Read every value below as a machine-learned estimate of what the stated method would give, not as a calculation or measurement. Some random noise has been added.

Checked the estimated r2SCAN best-site segregation energy (interface minus semiconductor interior) for Sn at a site normally held by Ge placed at the Ru-on-Ge (110) interface (remark: an idealized interface) and got -0.4 eV.
With exchange and correlation described by estimated r2SCAN+rVV10, the interfacial work of separation for the Ag (001)/C49-type TiSi2 (111) stack with 4.9e14 atoms/cm² of F between the layers (remark: this method has passed no lab check, and failed one on pairs that react) is 0.9 J/m^2.
This section concerns a cluster of three Ga substituted next to a vacancy in diamond cubic Si after capturing a single Zn interstitial, whose incremental binding energy (separate cluster and interstitial minus the combined complex, all neutral) in estimated HSE06 is about 3.0 eV.
Using estimated HSE06, we find that the pairing energy (neutral pair from neutral constituents, > 0 is attractive) for a tantalum–selenium defect pair (TaGe–SeGe) in zinc-blende GeSi (F4̄3m, No. 216, ordered alloy phase) is about 0.57 eV.
For the Zn (0001)/YF3 (010) boundary decorated with B impurities at 5.4e14 cm⁻² (remark: this method failed a lab check: a work of adhesion's change between two substrates), the estimated r2SCAN+rVV10 relaxed separation work (lower of the values for leaving the impurity on the film or on the substrate) is 0.30 J/m^2.
The value we adopt for the estimated r2SCAN relaxed work of separation of an overlayer of Mo (110) on LaScO3 (001) with S at a dose of 3.2e14 cm^-2 at the buried interface (remark: not checked against measurements) is 0.8 J/m^2.
[estimated HSE06] The binding energy E_b for neutral defects (positive if bound) for Bi_As–Cr_i in cubic boron arsenide (No. 216) is about 0.2 eV.
Result for the complex formed when an extra Ag atom between lattice sites joins the vacancy-dopant cluster Be3V in silicon-I (remark: all defects neutral), estimated HSE06 level, incremental interstitial binding energy: 3.5 eV.
Within estimated HSE06, the overall binding energy for a vacant site bordered by one Zn and three Sb in substitutional positions in silicon (Si) (remark: all defects neutral) comes to 6.71 eV.
Q: What is the estimated r2SCAN best-site segregation energy for an interstitial Mo atom at the junction of Zr0.8Sc0.2O1.9 and Ge (100) (remark: an idealized interface; a learned potential made the glass)? A: about -1.4 eV.
The binding energy (positive if they attract) (between neutral defects) for Bi_O–Cu_Y in cubic Y2O3, according to estimated HSE06, is 3.95 eV.
